Approximate values from a learned model for real and hypothetical materials (not simulated directly):

We ran ML-r2SCAN+rVV10 on hexagonal Mo2Se3S [P-6m2] and found that its αV/3 at 300 K is 8 ppm/°C. When a substitutional tellurium impurity at the arsenic site in monoclinic LiH2As3O9 [P2_1/c] is calculated with ML-r2SCAN with HSE06 band edges (remark: further charges may be stable), the (0/−) thermodynamic transition level above the valence band edge is 3.6 eV. When C on S's site in Zn5Se4S [R3m] is calculated with ML-DFT-HSE06 (remark: further charges may be stable), the (+/0) thermodynamic transition level above the valence band edge is 0.3 eV. We ran ML-HSE06+SOC on AlxGa1−xN (x = 0.125)/In0.375Al0.5Ga0.125N, (10−10) orientation, at the in-plane lattice constant of GaN (remark: this method failed a lab check) and found that its valence band lineup (first layer measured from the second layer) is -0.2 eV. When Im-3m Li(110) on F-43m BN(110) is calculated with ML-r2SCAN+rVV10 with HSE06 band edges (remark: this method failed a lab check), the barrier height ΦBn is 2.4 eV. We ran ML-DFT-r2SCAN on a neutral zinc-site vacancy in tetragonal CuZn2 [I4/mcm] (at the Zn-rich extreme) and found that its defect formation enthalpy ΔHf is 0.7 eV. We ran ML-HSE06+SOC on In0.3125Ga0.6875As0.1875P0.8125/AlxGa1−xAs (x = 0.1875), (001) orientation, at the in-plane lattice constant of Ge (remark: this method failed a lab check) and found that its conduction band lineup (second layer measured from the first layer) is 0.0 eV. We ran ML-r2SCAN+rVV10 with HSE06 band edges on Pb(111) in contact with SiO2(001) (α-cristobalite type) and found that its barrier height ΦBn is 3.3 eV.